Calculated results with some random noise added

formula, symmetry, system, functional, remark, result
wurtzite GaN, -, Cd at a Ga site paired with Cd at a Ga site, approximate HSE06, -, transition level above valence band (+1/0) 0.33 eV
θ-Al2O3, C2/m, single Al vacancy as a nearest neighbour of N substituting for O, approximate HSE06, N_O–v_Al(+2) can rearrange into a lower defect; N_O–v_Al can rearrange into a lower defect, energy of the +2/+1 transition above the valence band top 1.54 eV
sinoite (Si2N2O), -, Al on Si's site next to C on N's site, approximate HSE06, the host may rearrange around Al_Si–C_N(+2), ε(+2/0) above the valence band maximum 1.29 eV
rutile SnO2, -, Al substituting for Sn paired with an In atom occupying a Sn site, approximate HSE06, -, transition level above valence band (0/-1) 0.09 eV
HfZrO4, Pc, "Y_Hf substitution next to Y substituting for Zr, an ordered alloy", approximate HSE06, -, 0/-2 charge-state transition energy above the VBM 1.11 eV
InGaZnO4, P2/m, "Li on the Zn site next to a V_Ga vacancy, an ordered alloy", approximate HSE06, Li_Zn–v_Ga(0) can rearrange into a lower defect; the host may rearrange around Li_Zn–v_Ga(-1); Li_Zn–v_Ga can rearrange into a lower defect, 0/-1 ionization level above the VBM 1.87 eV
monoclinic HfO2, -, first-neighbour pair formed by Ta occupying one Hf site and an extra N atom between lattice sites, approximate HSE06, Ta_Hf–N_i can rearrange into a lower defect, location of ε(+2/0) above the valence band edge 2.19 eV
monoclinic ZrO2, P21/c, F in place of one O atom paired with a F atom occupying an O site, approximate HSE06, at or just beyond a band edge in HSE06, 0/-1 thermodynamic level (from VBM) 4.62 eV